# Estimates from a network trained on simulations for materials that may not exist

crystal  symmetry  case  functional  remark  valence band maximum below the vacuum level [eV]
Rb<sub>2</sub>CdAsH (101) surface  P4/nmm  -  ML-r2SCAN+rVV10  -  2.66
KCaBi (101) surface  Pnma  -  ML-r2SCAN  -  2.94
Ca<sub>2</sub>PdO<sub>3</sub> (013) surface  Immm  -  ML-r2SCAN  -  3.58
K3Na3Cd2As2O10  P-1  (12-2) surface  ML-r2SCAN  -  4.52
MgZnGeS<sub>4</sub> (001) surface  I-4  -  ML-r2SCAN  -  6.33
Ca<sub>3</sub>AlSb<sub>3</sub> (110) surface  Cmce  -  ML-r2SCAN  -  3.84
HgGa<sub>2</sub>Se<sub>2</sub> (41-50) surface  R-3m  -  ML-r2SCAN  -  5.64
CaTi10N14  P3m1  (11-20) surface  ML-r2SCAN  -  4.76
Li2MgZnN2  Fddd  (010) surface  ML-r2SCAN  -  3.67
NaVO<sub>2</sub>(OH)<sub>2</sub> (100) surface  C2  -  ML-r2SCAN+rVV10  -  6.94
Ag<sub>2</sub>TeBr<sub>6</sub> (10-1) surface  P2<sub>1</sub>/c  -  ML-r2SCAN+rVV10  -  6.50
BaSrSi (101) surface  Pnma  -  ML-r2SCAN+rVV10  -  2.30
BaYCuO<sub>3</sub> (100) surface  Pbcm  -  ML-r2SCAN  -  3.30
CsYMo<sub>2</sub>O<sub>8</sub> (11-2) surface  C2/c  -  ML-r2SCAN  -  7.19
Tl3La2YS6  C2/m  (001) surface  ML-r2SCAN+rVV10  -  4.87
AgYHfO<sub>4</sub> (010) surface  Pmc2<sub>1</sub>  -  ML-r2SCAN  -  6.12
CaHg<sub>2</sub>Cl<sub>6</sub> (211) surface  P4<sub>2</sub>/mnm  -  ML-r2SCAN+rVV10  -  7.52
V3ZnSe4  Pmn21  (120) surface  ML-r2SCAN  -  4.52
NaTi<sub>2</sub>N<sub>3</sub> (0001) surface  P-3m1  -  ML-PBEsol  -  1.44
Mg<sub>3</sub>MnZn<sub>5</sub>Te<sub>9</sub> (11-20) surface  P3m1  -  ML-r2SCAN+rVV10  -  5.57
Tm2TeS2  Immm  (011) surface  ML-r2SCAN  4f levels left out  5.99
HfSnO<sub>4</sub> (102) surface  P2<sub>1</sub>2<sub>1</sub>2  -  ML-r2SCAN  -  7.03
SbPSeS<sub>2</sub> (010) surface  P2<sub>1</sub>/c  -  ML-r2SCAN  -  5.97
Li<sub>6</sub>OsO<sub>6</sub> (01-12) surface  R-3  -  ML-r2SCAN  -  3.80
HfO(SO<sub>4</sub>)  Pnna  (100)-oriented surface  ML-r2SCAN  -  8.36
K<sub>3</sub>Zn<sub>7</sub>InAs<sub>6</sub>Sb<sub>10</sub> (11-20) surface  R3c  -  ML-r2SCAN  -  4.17
LiSiS  C2/m  (101) surface  ML-r2SCAN  -  4.37
Mg<sub>3</sub>Be<sub>8</sub>ZnSe<sub>12</sub> (110) surface  Cm  -  ML-r2SCAN  -  6.27
AgCuTm<sub>2</sub>Te<sub>4</sub> (102) surface  I-42m  -  ML-r2SCAN+rVV10  4f levels left out  5.07
LiNiTaO4  P4322  (110) surface  ML-r2SCAN  -  5.57
Rb<sub>4</sub>Au<sub>3</sub>Br (130) surface  Cmcm  -  ML-r2SCAN  -  2.93
BaMn3ZnS5  C2/c  (201) surface  ML-r2SCAN  -  4.83